Estimates, from a fitted model

For each compound: ML-estimated melting point [kelvin]; ML-estimated thermal conductivity [W/(m K)]
Ga2CuBr8 = 470 0.86
K3LaAgI7 = 780 0.339
Lu2Ni3Se2 = 1500 7.6
CdBe13 = 1600 75
tetragonal Mg9La26Pt8 (P4/mbm, No. 127) = 1100 3.14
Y8Ta7O22 = 2400 4.29
YRu2 = 2000 13.8
MnInAsSe4 = 970 1.04
Cs3EuBr6 = 930 0.72
tetragonal Ba2Sn (I4/mmm, No. 139) = 1300 0.71
Ga4S3 = 1000 1.97
tetragonal Pr2Ni (I4/mcm, No. 140) = 890 4.09
SrFeCu = 930 13.0
BrCl5 = 190 0.97
Ag6Bi4Te9 = 860 0.489
GeSeS = 910 3.22